Estimated by a model fitted to DFT

We ran surrogate r2SCAN+rVV10 on a film of TiN(001) on β-gallia-type Ga2O3(100) (remark: this method failed a lab check: a work of adhesion's change between two substrates) and found that its work of separation is 0.79 J/m². When rhombohedral B(01-12) with an orthorhombic Si2N2O(110) overlayer is calculated with surrogate r2SCAN+rVV10, the work of separation is 3.56 J/m². When tetragonal NbAs(001) with a monoclinic ZrTe3(001) overlayer is calculated with surrogate r2SCAN+rVV10, the work of separation is 2.5 J/m². We ran surrogate r2SCAN+rVV10 on trigonal MgBe2N2(0001) with a δ-Ni2Si(001) overlayer (remark: this method failed a lab check: work of separation) and found that its work of separation is 1.52 J/m². When R-3 CaSnO3(01-12) on P-1 Nb2Se9(001) is calculated with surrogate r2SCAN+rVV10, the work of separation is 0.98 J/m². When zircon-type TbVO4(100) with a pyrochlore Bi2Ru2O7(111) overlayer is calculated with surrogate r2SCAN+rVV10 (remark: this method failed a lab check: work of separation), the work of separation is 1.21 J/m². We ran surrogate r2SCAN+rVV10 on Pm-3n Nb3Sn(111) on P63/mmc Pt2B(0001) and found that its work of separation is 4.11 J/m². We ran surrogate r2SCAN+rVV10 on a film of K(110) on MoO3(100) (remark: this method failed a lab check: a work of adhesion's change between two substrates) and found that its work of separation is 2.19 J/m².